ML-r²SCAN+rVV10 with HSE06 band edges gives a vanadium-for-Sc substitution in Sc₂Se₃ (No. 70) (remark: further charges may be stable) a transition level above valence band (0/-1) of 0.9 eV.

an ML model of a dielectric-dependent hybrid + spin-orbit coupling gives the β-Al₁.₂₅In₀.₅Ga₀.₂₅O₃/β-AlIn₀.₂₅Ga₀.₇₅O₃ interface grown on β-Al₀.₇₅Ga₁.₂₅O₃(−201) (remark: this method failed a lab check) a hole barrier from the first layer into the second of 0.2 eV.

ML-r²SCAN+rVV10 gives Cs/Zn site exchange in CsZn₂AlTe₄ (No. 121) (charge: 0) an energy to exchange two nearby atoms of 2.8 eV.

ML-r²SCAN+rVV10 gives MnAsSe4 (C2/m) a predicted band gap of 0.0 eV.

ML-r2SCAN gives Y₃ScO₆ (No. 36) a mean linear thermal expansion at 300 K of 9 ppm/K.

ML-HSE06 gives the (100) surface of Zn4TeS3 (Pmn21) (from the bulk band edges) an ionization potential of 6.3 eV.

ML-HSE06 + spin-orbit coupling gives the In₀.₂₅Al₀.₇₅As₀.₄₃₇₅P₀.₅₆₂₅/In₀.₅₆₂₅Al₀.₃₇₅Ga₀.₀₆₂₅P interface grown on In₀.₁₈₇₅Al₀.₈₁₂₅As₀.₀₆₂₅P₀.₉₃₇₅(001) (remark: this method failed a lab check) a hole barrier from the first layer into the second of 0.0 eV.

ML-r²SCAN+rVV10 gives cubic ScAl₃(100) on orthorhombic Cu₂SnTe₃(101) (remark: this method failed a lab check) a work of separation of 1.5 J/m².

ML-r²SCAN+U gives LaCrO4Cl (C2/m) a mean electron effective mass of 3 electron masses.

ML-r²SCAN+rVV10 predicts that amorphous Ti₀.₇₈Al₀.₂₂O₁.₈₉ (remark: a learned potential made the glass) has a formation energy of -3.3 eV/atom.

ML-r2SCAN predicts that SmScMn7Ge9 (P63/mmc) has a plasma frequency of 2.0 eV.

ML-r2SCAN gives Pt3Ge5 (Pm) a bulk modulus of 137 GPa.